Surrogate-model predictions

{"formula": "film of tin(100) on bismuth oxychloride (001)", "xc": "ML-r2SCAN+rVV10", "remark": "this method failed a lab check: a work of adhesion's change between two substrates", "ideal work of separation [J/m^2]": 0.29}
{"formula": "film of strontium(001) on Ti-terminated Ti2AlC(0001)", "xc": "ML-r2SCAN+rVV10", "remark": "this method has passed no lab check, and failed one on pairs that react", "ideal work of separation [J/m^2]": 1.69}
{"formula": "Pm-3m ZrIr3(100) on Pm-3m TiIr3(100)", "xc": "ML-r2SCAN+rVV10", "ideal work of separation [J/m^2]": 7.65}
{"formula": "Ru7B3(0001) on beryllium selenide (111)A", "xc": "ML-r2SCAN+rVV10", "remark": "this method failed a lab check: work of separation", "ideal work of separation [J/m^2]": 2.67}
{"formula": "F-43m AlSb(110) on F-43m GaP(110)", "xc": "ML-r2SCAN+rVV10", "ideal work of separation [J/m^2]": 0.89}
{"formula": "P4/mmm FePt(001) on C2/m Ga2O3(100)", "xc": "ML-r2SCAN+rVV10", "remark": "this method failed a lab check: work of separation", "ideal work of separation [J/m^2]": 1.12}
{"formula": "NdHg(111) on hafnium disulfide (0001)", "xc": "ML-r2SCAN+rVV10", "remark": "this method failed a lab check: work of separation", "ideal work of separation [J/m^2]": 1.53}
{"formula": "film of AgMg(110) on Mo-terminated molybdenum diboride (0001)", "xc": "ML-r2SCAN+rVV10", "remark": "this method has passed no lab check, and failed one on pairs that react", "ideal work of separation [J/m^2]": 3.07}
{"formula": "P6/mmm YCu5(11-21) on Fm-3m Mg2Sn(111)", "xc": "ML-r2SCAN+rVV10", "remark": "this method failed a lab check: work of separation", "ideal work of separation [J/m^2]": 1.74}
{"formula": "P63/mmc PtSb(10-10) on P63/mmc Zr(0001)", "xc": "ML-r2SCAN+rVV10", "ideal work of separation [J/m^2]": 3.18}
{"formula": "Pd3S(001) on potassium bromide (110)", "xc": "ML-r2SCAN+rVV10", "remark": "this method failed a lab check: work of separation", "ideal work of separation [J/m^2]": 0.67}
{"formula": "film of thallium(0001) on yttrium fluoride (111)", "xc": "ML-r2SCAN+rVV10", "remark": "this method failed a lab check: a work of adhesion's change between two substrates", "ideal work of separation [J/m^2]": 0.37}
{"formula": "hafnium monosilicide (110) on aluminum phosphide (110)", "xc": "ML-r2SCAN+rVV10", "remark": "this method failed a lab check: work of separation", "ideal work of separation [J/m^2]": 1.71}
{"formula": "I-42d SiO2(001) on R-3m NaYS2(10-14)", "xc": "ML-r2SCAN+rVV10", "ideal work of separation [J/m^2]": 1.23}
{"formula": "lanthanum monotelluride (100) on dysprosium dihydride (111)", "xc": "ML-r2SCAN+rVV10", "ideal work of separation [J/m^2]": 0.96}
{"formula": "magnesium diboride (10-10) on aluminum niobate (001)", "xc": "ML-r2SCAN+rVV10", "remark": "this method failed a lab check: work of separation", "ideal work of separation [J/m^2]": 1.57}